{"compound": "Mn5Sc", "space_group": "C2/m", "method": "ML-DFT-r2SCAN", "universal elastic anisotropy index": 0.66}
{"compound": "Gd2Mg3Mn9Fe3W2O33", "space_group": "P-1", "method": "ML-r²SCAN+U", "μ_0M [T]": 0.344}